Approximate values from a learned model for known or invented materials:

We ran ML-r²SCAN on a dilute Cu solute in Cr (Im-3m) and found that its solution energy relative to the elemental solute is 0.90 eV. When V_C in C12H30N4O4 (P-1) (in the growth that favours it most) is calculated with ML-r²SCAN with HSE06 band edges (remark: further charges may be stable), the defect formation enthalpy with the Fermi energy at midgap is 1.14 eV. We ran ML-r²SCAN on the (110) surface of Cu2InVS4 (Ama2) and found that its γ_surf is 0.19 J/m^2. When a-SiSrOxNy (Si:Sr = 71:29, O:N = 40:60) is calculated with ML-r²SCAN with HSE06's shift (remark: a learned potential made the glass; this method failed a lab check), the estimated Tauc bandgap E_g is 4.58 eV. We ran ML-r²SCAN on the hafnium rhodium phosphide Hf4Rh12P (Im-3m) and found that its modulus of rigidity (G) is 98 GPa. We ran ML-r²SCAN on Ti2MoB2 (P4/mbm) and found that its ħω_p is 4.75 eV. We ran ML-HSE06 + spin-orbit coupling on the In0.25Ga0.75As0.0625Sb0.9375/AlSb heterojunction (substrate: GaSb(001)) (remark: this method failed a lab check) and found that its valence-band offset (In0.25Ga0.75As0.0625Sb0.9375 minus AlSb) is 0.49 eV. We ran ML-HSE06 on GaTeI (Pbca) and found that its estimated energy band gap is 2.49 eV. When KCsTeS2 (Fd-3m) is calculated with ML-r²SCAN+rVV10, the ΔE_f is -0.93 eV per atom. When the calcium cobalt silicide Ca5Co17Si9 (P-3) is calculated with ML-r²SCAN, the bulk modulus B is 116 GPa. We ran ML-r²SCAN on Pb8Au8CoTaZr7 (R3m) and found that its estimated energy band gap is 0.13 eV. We ran ML-HSE06 + spin-orbit coupling on the InAsP (P fraction 0.3125)/ZnMgTe (Zn fraction 0.5625) heterojunction (substrate: InP(110)) (remark: this method failed a lab check) and found that its conduction-band offset (Zn0.5625Mg0.4375Te minus InAs0.6875P0.3125) is 1.19 eV. We ran an ML model of a dielectric-dependent hybrid + spin-orbit coupling on the AgTaO3/PbSn0.75Ti0.25O3 heterojunction (substrate: NdGaO3(001)) (remark: this method failed a lab check) and found that its valence-band offset (AgTaO3 minus PbSn0.75Ti0.25O3) is -0.02 eV. When V_N in Ge2N3H (Cmc21) is calculated with ML-HSE06 (remark: further charges may be stable), the (0/-1) thermodynamic transition level above the valence band edge is 2.91 eV. We ran ML-r²SCAN on Cs20ReAs3S16F8 (Amm2) and found that its estimated energy band gap is 1.02 eV. When amorphous P92Sb8 oxide is calculated with ML-r²SCAN+rVV10 (remark: a learned potential made the glass), the formation energy relative to the pure elements is -2.13 eV per atom.